Estimates for ideal, clean interfaces

tetragonal K$_{2}$UO$_{4}$ (001) on rhombohedral Ba$_{3}$Nb$_{2}$O$_{8}$ (0001) by ML-predicted r2SCAN+rVV10 → work per unit area to separate the interface into two free surfaces 0.51 J/m²
wurtzite-type ZnO (11$\bar{2}$0)–RuAl (110) interface by ML-predicted r2SCAN+rVV10 (remark: this method failed a lab check: a work of adhesion's change between two substrates) → reversible work per unit area to separate the interface into two free surfaces 1.79 J/m²
Cmcm Pd3Te2(110) on Fd-3m Si(111) by ML-predicted r2SCAN+rVV10 (remark: this method failed a lab check: work of separation) → work per unit area to separate the interface into two free surfaces 2.51 J/m²
tetragonal Y$_{2}$BiO$_{2}$ (001) on cubic SnF$_{3}$ (100) by ML-predicted r2SCAN+rVV10 (remark: this method failed a lab check: work of separation) → work per unit area to separate the interface into two free surfaces 3.35 J/m²
tetragonal ZnSnAs$_{2}$ (110) on tetragonal Cu$_{2}$CdSiTe$_{4}$ (110) by ML-predicted r2SCAN+rVV10 → work per unit area to separate the interface into two free surfaces 0.82 J/m²
rhombohedral BaGeF$_{6}$ (11$\bar{2}$0) on trigonal SrMg$_{2}$Bi$_{2}$ (10$\bar{1}$1) by ML-predicted r2SCAN+rVV10 → work per unit area to separate the interface into two free surfaces 0.45 J/m²
hexagonal YCuO$_{2}$ (11$\bar{2}$2) on monoclinic Ga$_{2}$O$_{3}$ (100) by ML-predicted r2SCAN+rVV10 → work per unit area to separate the interface into two free surfaces 1.1 J/m²
Immm Nb3B4(001) on Cmcm TaB(001) by ML-predicted r2SCAN+rVV10 → work per unit area to separate the interface into two free surfaces 5 J/m²
P4/mmm FePt(001) on Pm-3m FeCo(110) by ML-predicted r2SCAN+rVV10 → work per unit area to separate the interface into two free surfaces 5.16 J/m²
hexagonal NbN (10$\bar{1}$1) on rhombohedral RbSmO$_{2}$ (10$\bar{1}$1) by ML-predicted r2SCAN+rVV10 (remark: this method failed a lab check: work of separation) → work per unit area to separate the interface into two free surfaces 0.97 J/m²
rock-salt InTe (110) on NaCl-type ThSe (100) by ML-predicted r2SCAN+rVV10 → work per unit area to separate the interface into two free surfaces 1.16 J/m²
molybdenum disilicide-type MoSi$_{2}$ (001)–Pd (001) interface by ML-predicted r2SCAN+rVV10 (remark: this method has passed no lab check, and failed one on pairs that react) → reversible work per unit area to separate the interface into two free surfaces 4.85 J/m²